Learned estimates of DFT results for known or invented materials

ML-PBEsol run on TaU2Ge2 [P4/mbm] finished: resistivity ρ at 300 K = 117 uOhm cm
ML-r2SCAN run on ErH2 [Fm-3m] finished: resistivity ρ at 300 K = 15 uOhm cm
ML-r2SCAN run on PtCo7Sc12Mg4 [I4/mmm] finished: resistivity ρ at 300 K = 33 uOhm cm
ML-PBEsol + spin-orbit coupling run on AuFe [P4/mmm] finished: resistivity ρ at 300 K = 7 uOhm cm